melt-quenched amorphous boron gallium germanium oxide (B0.77Ga0.15Ge0.08O1.54) by ML-r2SCAN+rVV10 (remark: a learned potential made the glass) -> modulus of elasticity 36.2 GPa
Li2CoGaF8 (No. 13) by ML-r2SCAN+U -> G-modulus 37.2 GPa
AgLiH2 (No. 166) by ML-HSEsol -> ε∞ 5.51
EuZn3 (No. 194), (10-10) surface by ML-r2SCAN meta-GGA -> E_vac − EF 2.95 eV